Machine-learning estimates (not first-principles results)

Q: What does ML-r2SCAN+rVV10 with HSE06 band edges give for P63/mmc Al5C3N(0001) on R-3 CaSnO3(10-14)?
A: The hole barrier from the film into the substrate is 2.92 eV.

Task: estimate the ML-r2SCAN+rVV10 with HSE06 band edges result for trigonal MgCl2(0001) deposited on tetragonal GeO2(110), fit 2.
Answer: hole barrier from the film into the substrate 0.56 eV

Q: What does ML-r2SCAN+rVV10 with HSE06 band edges give for P-3m1 MgBr2(0001) on P3121 B2O3(10-11), fit 2?
A: The hole barrier from the film into the substrate is 2.04 eV.

Q: What does ML-r2SCAN+rVV10 with HSE06 band edges give for Fm-3m KF(100) on Pnma PbCl2(001)?
A: The hole barrier from the film into the substrate is -1.59 eV.